Estimates for ideal, clean interfaces

1. I4/mmm VNi3(101) on Pm-3m NbO(100): estimated r²SCAN+rVV10 interfacial work of separation 4.28 J/m2